Machine-learning estimates, not calculations

| compound | theory | remark | result |
|---|---|---|---|
| tetragonal PdHg(110) deposited on monoclinic Y2Si2O7(010) | ML-estimated r2SCAN+rVV10 | this method failed a lab check: work of separation | work of interfacial separation 0.74 J m-2 |
| tetragonal AcOCl(001) deposited on cubic MgRh2O4(100) | ML-estimated r2SCAN+rVV10 | - | work of interfacial separation 1.65 J m-2 |
| orthorhombic AuSn4(110) deposited on chalcopyrite AgAlTe2(101) | ML-estimated r2SCAN+rVV10 | this method failed a lab check: work of separation | work of interfacial separation 0.6 J m-2 |
| monoclinic NbSb2(10-1) deposited on tetragonal NbAs(001) | ML-estimated r2SCAN+rVV10 | - | work of interfacial separation 2.58 J m-2 |
| bcc Nb(110) deposited on tetragonal PdHg(110) | ML-estimated r2SCAN+rVV10 | - | work of interfacial separation 3.18 J m-2 |
| half-Heusler VFeSb(110) deposited on monoclinic Al2O3(100) | ML-estimated r2SCAN+rVV10 | - | work of interfacial separation 0.63 J m-2 |
| orthorhombic KAuO2(011) deposited on tetragonal CuInSe2(101) | ML-estimated r2SCAN+rVV10 | - | work of interfacial separation 0.77 J m-2 |
| Pnma ZrGe(001) on P42/mnm TaO2(110) | ML-estimated r2SCAN+rVV10 | - | work of interfacial separation 1.9 J m-2 |
| cubic Rb2TeCl6(111) deposited on cubic PbS(111) | ML-estimated r2SCAN+rVV10 | - | work of interfacial separation 0.19 J m-2 |
| trigonal NiTe2(0001) deposited on tetragonal Ta3B2(110) | ML-estimated r2SCAN+rVV10 | - | work of interfacial separation 2.58 J m-2 |
| Sr(001) on top of Ta-ended TaB2(0001) | ML-estimated r2SCAN+rVV10 | this method has passed no lab check, and failed one on pairs that react | work of separation (WoS) 1.75 J m-2 |
| orthorhombic Sr2SnS4(100) deposited on monoclinic Cu2SiS3(010) | ML-estimated r2SCAN+rVV10 | - | work of interfacial separation 0.45 J m-2 |
| hexagonal NiSb(10-11) deposited on orthorhombic BaCeO3(010) | ML-estimated r2SCAN+rVV10 | this method failed a lab check: work of separation | work of interfacial separation 1.29 J m-2 |
| cubic TaIr3(100) deposited on orthorhombic K2Se3(110) | ML-estimated r2SCAN+rVV10 | this method failed a lab check: work of separation | work of interfacial separation 2.28 J m-2 |
| cubic LaMg(110) deposited on orthorhombic perovskite SrRuO3(100) | ML-estimated r2SCAN+rVV10 | - | work of interfacial separation 4.09 J m-2 |
| P4/mmm CoPt(001) on P63mc ZnO(10-10) | ML-estimated r2SCAN+rVV10 | this method failed a lab check: work of separation | work of interfacial separation 2 J m-2 |
| P4/mmm MnIr(112) on P-3m1 HfSe2(0001) | ML-estimated r2SCAN+rVV10 | this method failed a lab check: work of separation | work of interfacial separation 1.12 J m-2 |
| Fd-3m YNi2(111) on P63/mmc Zr(0001) | ML-estimated r2SCAN+rVV10 | - | work of interfacial separation 3.33 J m-2 |
| hexagonal Zr3Al3C5(0001) deposited on tetragonal MoO2(001) | ML-estimated r2SCAN+rVV10 | - | work of interfacial separation 2.65 J m-2 |
| cubic ZrRu(111) deposited on L12 CuAu3(100) | ML-estimated r2SCAN+rVV10 | - | work of interfacial separation 3.67 J m-2 |
| Ce(001) on top of TiC(110) | ML-estimated r2SCAN+rVV10 | this method has passed no lab check, and failed one on pairs that react | work of separation (WoS) 4.19 J m-2 |
| L12 NbRh3(100) deposited on orthorhombic IrGe(001) | ML-estimated r2SCAN+rVV10 | - | work of interfacial separation 4.01 J m-2 |
| TiSi2(010) [Fddd] deposited on hexagonal Y5Ge3(0001) | ML-estimated r2SCAN+rVV10 | - | work of interfacial separation 2.98 J m-2 |
| pyrochlore Lu2Sn2O7(110) deposited on monoclinic SrBi2O4(100) | ML-estimated r2SCAN+rVV10 | - | work of interfacial separation 0.68 J m-2 |